Values estimated by a neural network

Calculations on a Mn atom occupying a Si lattice site in Ag2CdSiSe2O2 (C2) with an ML model of the study of a defect (r²SCAN, against HSE06's band edges) (remark: further charges may be stable) yield a formation energy of the defect with the Fermi level at mid-gap, under growth conditions that favour it of 1.1 eV.

With ML-r²SCAN with HSE06 band edges, we obtain for interstitial Cd in Cd4Sb6O19 (I23) (growth conditions most conducive to defect formation) (remark: further charges may be stable) an energy of defect formation with the Fermi level at the gap centre of -1.4 eV.